A fitted model's guesses for possibly hypothetical materials (not simulated directly).

We ran ML-HSE06 + SOC on the interface of In$_{x}$Ga$_{1-x}$As (x = 0.0625) with Si$_{0.5}$Ge$_{0.40625}$Sn$_{0.09375}$ (substrate: Si$_{0.5}$Ge$_{0.5}$(001)) (remark: this method failed a lab check) and found that its conduction band lineup (Si$_{0.5}$Ge$_{0.40625}$Sn$_{0.09375}$ measured from In$_{0.0625}$Ga$_{0.9375}$As) is -0.07 eV.

We ran ML-HSE06 + SOC on the interface of In$_{0.625}$Al$_{0.0625}$Ga$_{0.3125}$P with AlAs (substrate: GaAs(110)) (remark: this method failed a lab check) and found that its conduction band lineup (AlAs measured from In$_{0.625}$Al$_{0.0625}$Ga$_{0.3125}$P) is 0.00 eV.

We ran ML-HSE06 + SOC on the interface of Al$_{x}$Ga$_{1-x}$P (x = 0.375) with GaAs (substrate: InP(001)) (remark: this method failed a lab check) and found that its conduction band lineup (GaAs measured from Al$_{0.375}$Ga$_{0.625}$P) is -0.14 eV.

When the interface of Hg$_{x}$Zn$_{1-x}$S (x = 0.5625) with Si$_{0.875}$Ge$_{0.0625}$Sn$_{0.0625}$ (substrate: AlAs(001)) is calculated with ML-HSE06 + SOC (remark: this method failed a lab check), the conduction band lineup (Si$_{0.875}$Ge$_{0.0625}$Sn$_{0.0625}$ measured from Hg$_{0.5625}$Zn$_{0.4375}$S) is 0.44 eV.